# Estimates from a network trained on simulations for real and hypothetical materials (not simulated directly)

Crystal & Case & Method & Solution enthalpy referenced to the pure solute element [eV] \\
\hline
omega-phase titanium & Sr as a dilute alloying solute & ML-r²SCAN & 3.4 \\